These notes report only estimates from a machine-learned model of what the named methods would give, not calculations or measurements. Some random noise has been added.

In the ML-predicted r2SCAN description of the Mo(110)/Y2Si2O7(110) interface with titanium at a coverage of 0.55 ML (remark: not checked against measurements), the relaxed film-substrate work of separation is 1.7 J m⁻².
With the ML-predicted HSE06 functional, the Eb (positive = bound) for neutral defects for a Cr–Ba defect pair (Cr_Si–Ba_Si) in zinc-blende carborundum works out to about 0.8 eV.
When the vacancy-dopant cluster Sb4V in diamond cubic silicon with an interstitial tungsten atom attached (remark: all defects neutral) is treated with ML-predicted HSE06, the interstitial trapping energy is 1.3 eV.
At the ML-predicted r2SCAN level, the interface segregation energy for the hafnium interstitial at the interface of Ca5Si3 (relaxed from COD 1525743) on Ge(001) (remark: an idealized interface) is about -3.1 eV.
For a system consisting of a vacancy of O next to interstitial Ti in ceria (CeO2) (Fm-3m), the ML-predicted HSE06 binding energy of the complex (neutral pair from neutral constituents, positive means attraction) is about 1.3 eV.
In this work, the pairing energy for neutral pair from neutral constituents (isolated defects minus complex) for a nearest-neighbor Zrᵢ–Sc_{Si} pair in zinc-blende SiGe (alloy in an ordered configuration) at the ML-predicted HSE06 level is 2.38 eV.
Estimated minimum segregation energy (interface minus semiconductor interior, at the most favourable site) for the NbGe2/Ge(110) heterointerface hosting selenium substituting for Ge (remark: an idealized interface) (ML-predicted r2SCAN): about -2.8 eV.
Going by ML-predicted r2SCAN, the bulk-to-interface segregation energy for a substitutional tin atom where NbGe2 (CrSi2 type) meets Si(110) (remark: an idealized interface) should be about -0.4 eV.
ML-predicted r2SCAN interface segregation energy (lowest-energy interface site minus semiconductor bulk site) for the Y3Si5/SiGe(001) interface with the nitrogen-on-Si substitution (remark: an idealized interface): -2.91 eV.
